Output of a DFT surrogate for real and hypothetical materials (not first-principles results).

1. orthorhombic InBr(010) grown on cubic BaSnO$_3$(110), fit 3: ML-r2SCAN+rVV10 (remark: this method failed a lab check) work of separation W$_{sep}$ 0.70 J/m²
2. CsAsF$_6$ (space group #15): ML-r2SCAN+rVV10 conduction-band effective mass 0.93 m_e
3. Ca2AuAs (space group P21/m): ML-r2SCAN+rVV10 K$_0$ 55 GPa
4. Mo(110)–ML SnSe interface: ML-r2SCAN+rVV10 with HSE06 band edges (remark: this method failed a lab check) Schottky barrier Φ$_n$ 0.70 eV
5. SrHfO$_3$–La$_{0.5}$Bi$_{0.5}$In$_{0.5}$Lu$_{0.5}$O$_3$ heterointerface, (001) orientation, at the in-plane lattice constant of PrScO$_3$: an ML model of a dielectric-dependent hybrid + spin-orbit coupling (remark: this method failed a lab check) electron barrier from SrHfO$_3$ into La$_{0.5}$Bi$_{0.5}$In$_{0.5}$Lu$_{0.5}$O$_3$ -1.06 eV
6. hexagonal Sc$_2$O$_2$S(0001) with a hexagonal CdS(0001)B overlayer, fit 2: ML-r2SCAN+rVV10 with HSE06 band edges hole barrier from CdS into Sc$_2$O$_2$S -0.13 eV
7. InP–Hg$_x$Zn$_{1-x}$S (x = 0.5625) heterointerface, (110) orientation, at the in-plane lattice constant of GaAs: ML-HSE06 + spin-orbit coupling (remark: this method failed a lab check) hole barrier from InP into Hg$_{0.5625}$Zn$_{0.4375}$S 0.68 eV
8. B$_{28}$C$_3$ (space group #123): ML-r2SCAN (remark: without LO-TO splitting) highest-frequency Γ mode without LO–TO splitting 1465 cm⁻¹